# Values estimated by a neural network for materials that may not exist

| compound | symmetry | theory | reflectance at 450 nm [%] |
|---|---|---|---|
| Ta$_{6}$Nb$_{5}$Ti | No. 71 | ML-r²SCAN | 46.3 |